Estimates, from a fitted model

Columns: ML-estimated E_g [electron volts]; ML-estimated shear modulus G [GPa]; ML-estimated atomic volume Ω [Å^3]; ML-estimated bulk modulus B [GPa]; ML-estimated formation enthalpy [eV/atom]
ZnCuC | 1.40, 58, 11.90, 120, 0.27
Ti4Sc2Rb3P3O20 | 3.53, 54, 13.71, 100, -3.1
Ir0.67Te0.06S1.94 | 1.46, 70, 17.18, 110, -0.45
Zn0.64Fe0.36S (space group P63mc) | 2.16, 28.7, 19.28, 67, -0.8
ZrK2Te3 | 1.21, 10.0, 36.5, 18, -1.2
GdDyO3 | 5.62, 75, 14.35, 150, -3.8
CsP5O8 | 5.46, 12.3, 17.00, 18, -2.1
Bi0.1Li1.9O | 3.77, 54, 9.29, 69, -1.9
AlN3O9 | 5.05, 12.4, 13.36, 17, -0.79
Li6Cl3N | 3.47, 24.5, 15.19, 35, -1.4
Rb2Zn(GeSe3)2 | 2.16, 11.3, 29.3, 19, -0.8
Pb2SeBr1.6I0.4 (space group R-3m, rhombohedral) | 1.73, 12.5, 31.6, 28, -0.71
Cs3Si7In3Se20 | 2.40, 11.6, 29.0, 21, -0.80
NiMnCe2O6 | 1.34, 66, 11.54, 170, -2.9
Ba1.96Ca0.04H3Br | 3.03, 18.4, 21.6, 29, -1.2
Ba2V2TeMoO11 | 2.59, 27.8, 15.04, 57, -2.5
Cs2Cd0.15Cu0.85Cl2Br2 | 1.85, 5.5, 34.9, 14, -1.6
Tl0.95Ag0.05KSe2 | 1.55, 11.3, 29.4, 20, -0.73
Bi2S0.8Te2.2 | 0.25, 19.0, 31.8, 38, -0.20
Na2.7Tl0.3AlTe3 | 2.17, 8.8, 31.5, 19, -0.9
Yb0.54Ho0.46VO4 | 3.60, 54, 13.15, 140, -3.2
Ag3S0.75O0.25Br | 1.18, 10.7, 21.4, 47, -0.26
Sb2Se0.16S2.84 | 1.61, 15.8, 24.5, 28, -0.28
Zn0.65Cd0.35Se | 2.24, 22.7, 24.5, 60, -0.8
GaTaSe5 | 1.30, 17.3, 24.7, 27, -0.70
Ti3Nd2K2S10 | 1.18, 22.5, 23.2, 42, -1.8
K4ZrS4 | 3.27, 8.7, 30.7, 21, -1.6
Mn6Ge4Se13 | 1.57, 20.0, 23.4, 40, -0.60
Ba0.4Li0.6CuTeF | 1.23, 18.2, 19.31, 48, -1.7
Al2Se0.43S2.57 | 3.73, 25.8, 21.3, 48, -1.3
Sn3Mn4ZrO6F10 | 3.77, 38.4, 13.28, 90, -2.7
Co2GeSe4 (space group Pnma, orthorhombic) | 0.76, 32.7, 19.38, 64, -0.40